Calculated results with some random noise added

Formula; Symmetry; System; Theory; Result
4H-SiC; -; P_Si substitution paired with a sulfur atom occupying a carbon site; approximate HSE06; binding energy (positive if they attract) (P_Si(+1) + S_C(0) → P_Si–S_C(+1)) 1.33 eV
monoclinic HfO2; P21/c; Al on Hf's site next to La on Hf's site; approximate HSE06; pair binding energy (Al_Hf(-1) + La_Hf(-1) → Al_Hf–La_Hf(-2)) 0.15 eV